Compound & Space group & Case & Theory & Remark & Result \\
\hline
copper indium sulfide CuInS$_2$ & #122 & sulfur on the indium site & ML-HSE06 hybrid DFT & further charges may be stable & transition level ε(0/-) measured down from the CBM 0.46 eV \\
Be6GaCo8Si8 & P4mm & (101) surface & ML-r2SCAN meta-GGA & - & direction-averaged surface stress (tensile positive) 1.97 N/m \\
thorium zirconium carbide Th$_3$ZrC$_4$ & #166 & - & ML-r2SCAN meta-GGA & - & ρ$_{calc}$ 10.0 g/cm3 \\
BaCaTcPtF$_{12}$ & #164 & - & ML-r2SCAN meta-GGA & - & conduction-band Fröhlich electron–phonon coupling constant 16.4 \\
Ca3GaRhO6 & R-3c & - & ML-r2SCAN shifted to the HSE06 gap & - & direct absorption coefficient at 589 nm 0.0 per μm \\
yttrium zirconium boride YZr$_2$B$_6$ & #191 & - & ML-r2SCAN meta-GGA & - & bulk-to-shear modulus ratio 1.002 \\
cadmium sulfide CdS & #225 & indium atom occupying a cadmium lattice site & ML-HSE06 hybrid DFT & further charges may be stable & transition level ε(+/0) measured down from the CBM 0.00 eV \\
SrSbO$_3$ & #14 & - & ML-r2SCAN meta-GGA & - & ionic dielectric constant ε$_{ion}$ 23.2 \\
Ca-In-Ga-Fe compound Ca$_8$In$_{27}$Ga$_4$Fe$_9$ & #123 & - & ML-r2SCAN meta-GGA & - & σ$_{abs}$/V for a small spherical nanoparticle in water at λ = 400–700 nm 12.3 μm²/μm³ \\
Nb4Zr3N8 & P63/m & - & ML-r2SCAN meta-GGA & - & elastic modulus c$_{13}$ 158 GPa \\
In5SiNi15Bi3 & P4/mmm & - & ML-r2SCAN meta-GGA & - & magnetic moment per atom 0.001 μB per atom \\
cobalt rhodium carbide Co$_3$RhC & #63 & - & ML-r2SCAN meta-GGA & - & maximum plasma energy ħω_p 3.69 eV \\
spinel Lu$_2$MnSe$_4$ & - & - & ML-r2SCAN meta-GGA & - & shear wave velocity 1.88 km/s \\
Zr-Pt-Al compound Zr$_2$Pt$_2$Al & #127 & - & ML-r2SCAN meta-GGA & - & elastic modulus c$_{33}$ 217 GPa \\
calcium tungsten phosphide CaW$_2$P$_2$ & #139 & - & ML-r2SCAN meta-GGA & - & v$_m$ 2.67 km/s \\
LiBaInAs2 & C2/m & - & ML-HSE06 hybrid DFT & - & predicted energy gap including spin-orbit interaction 0.91 eV \\